Ba2Eu3MnAl3Si14 [P-62m] / ML-r²SCAN / visible light transmission (VLT) through a 10 nm film: 23.3 %
Sr3Pd3Ga [Cmcm] / ML-r²SCAN / visible light transmission (VLT) through a 10 nm film: 45.1 %
Sr₃La₅In₁₀Cu₃ [C2/m] / ML-r²SCAN / visible light transmission (VLT) through a 10 nm film: 25.1 %
Y₂CuGa₉ [Cc] / ML-r²SCAN / visible light transmission (VLT) through a 10 nm film: 12.1 %
Zr₁₀ScZn₅Cu₉ [Im3̄m] / ML-r²SCAN / visible light transmission (VLT) through a 10 nm film: 24.2 %
La6Ni2Pd [Immm] / ML-r²SCAN / visible light transmission (VLT) through a 10 nm film: 25.3 %
Tl₄Na₃Br₁₀ [I4/mmm] / ML-r2SCAN+rVV10 / visible light transmission (VLT) through a 10 nm film: 89 %
CaNi₅Sb₃ [Cmcm] / ML-r²SCAN / visible light transmission (VLT) through a 10 nm film: 35.3 %